Estimates for ideal, clean interfaces

1. Co₂FeAl(111) on top of Al(111): ML-r2SCAN+rVV10 separation work 4.16 J/m2
2. hexagonal BN(0001) on top of AgCuS(001): ML-r2SCAN+rVV10 separation work 0.34 J/m2
3. VTc(110) on top of Ni₃P(110): ML-r2SCAN+rVV10 separation work 4.05 J/m2
4. NbAs₂(10-1) on top of TaAs₂(20-1): ML-r2SCAN+rVV10 separation work 1.38 J/m2
5. Sr₂Ge(100) on top of NiTiO₃(10-11): ML-r2SCAN+rVV10 separation work 1.93 J/m2
6. MgF₂(100) on top of SrHBr(001): ML-r2SCAN+rVV10 separation work 0.21 J/m2
7. NbB(111) on top of TaNi₂(001): ML-r2SCAN+rVV10 separation work 4.76 J/m2
8. Pm-3m TmAu(100) on Pm-3m LaPd3(110): ML-r2SCAN+rVV10 separation work 3.46 J/m2
9. Nb₃B₄(101) on top of MnF₂(100): ML-r2SCAN+rVV10 (remark: this method failed a lab check: work of separation) separation work 1.67 J/m2
10. PtSe₂(0001) on top of NaBiO₃(0001): ML-r2SCAN+rVV10 (remark: this method failed a lab check: work of separation) separation work 0.26 J/m2
11. P63/mmc Mg(10-11) on P6/mmm BaAg5(10-10): ML-r2SCAN+rVV10 separation work 1.69 J/m2
12. Ir₂Si(100) on top of Hf(0001): ML-r2SCAN+rVV10 separation work 5.87 J/m2
13. PtCoO₂(0001) on top of RbErS₂(10-14): ML-r2SCAN+rVV10 (remark: this method failed a lab check: work of separation) separation work 2.13 J/m2
14. R-3c LaCuO3(10-14) on C2/m Pt3Si(10-1): ML-r2SCAN+rVV10 separation work 2.58 J/m2
15. Fd-3m Ge(111) on P-3m1 MgI2(0001): ML-r2SCAN+rVV10 separation work 0.35 J/m2
16. Si₂N₂O(010)–RuAl(110) interface: ML-r2SCAN+rVV10 (remark: this method failed its lab check) ideal work of separation (W_sep) 2.3 J/m2
17. NdTe(100) on top of AuSn(10-10): ML-r2SCAN+rVV10 separation work 1.14 J/m2
18. V₂GaC(0001) on top of FeNi(001): ML-r2SCAN+rVV10 separation work 5.52 J/m2
19. TaNi₂(112) on top of HfSi(210): ML-r2SCAN+rVV10 separation work 3.91 J/m2
20. Ni₃Sn₄(20-1) on top of Ti(10-10): ML-r2SCAN+rVV10 separation work 3.52 J/m2
21. Fm-3m HfB12(110) on R-3 Mo3Te4(01-12): ML-r2SCAN+rVV10 separation work 1.42 J/m2
22. Pt(100) on top of CsCl(100): ML-r2SCAN+rVV10 (remark: this method failed a lab check: work of separation) separation work 0.82 J/m2
23. 4H-structured SiC(11−20)–V(110) interface: ML-r2SCAN+rVV10 (remark: this method failed its lab check) ideal work of separation (W_sep) 4.71 J/m2
24. HfSi(210)–Na(110) interface: ML-r2SCAN+rVV10 (remark: this method has passed no lab check, and failed one on pairs that react) ideal work of separation (W_sep) 1.08 J/m2